ML-r2SCAN gives Os3Te8 (space group R-3) an energy of formation of -0.04 eV per atom.
ML-HSEsol predicts that Sr8HfTi7Te8O48 (space group P312) has an energy of formation of -2.39 eV per atom.
ML-r2SCAN predicts that V₉Ni₉GeRh (space group R3̄) has an energy of formation of -0.22 eV per atom.
ML-r2SCAN gives Ca₃Mg₃In₂N₆ (space group Pc) an energy of formation of -0.75 eV per atom.
ML-r2SCAN+rVV10 gives BiCu₂SbS₄ (space group P3m1) an energy of formation of -0.29 eV per atom.
ML-vdW-DF3-opt2 predicts that Bi3TeS2 (space group P3m1) has an energy of formation of -0.24 eV per atom.
ML-r2SCAN predicts that Ba₃Ti₂O₉ (space group P6/m) has an energy of formation of -2.83 eV per atom.
ML-HSEsol gives Al₁₀Cd₅Si₂Ge₃As₂₀ (space group I4̄2m) an energy of formation of -0.36 eV per atom.
ML-r2SCAN predicts that CsMg₄B₃N₆ (space group P2₁/c) has an energy of formation of -1.03 eV per atom.
ML-vdW-DF3-opt2 predicts that Ge₃Mo₆P₂O₂₉ (space group P1̄) has an energy of formation of -1.97 eV per atom.
ML-r2SCAN gives ZrPt₄GaZn₂ (space group P3m1) an energy of formation of -0.80 eV per atom.
ML-r2SCAN gives Ba₃InTa₂O₉ (space group P3̄m1) an energy of formation of -3.02 eV per atom.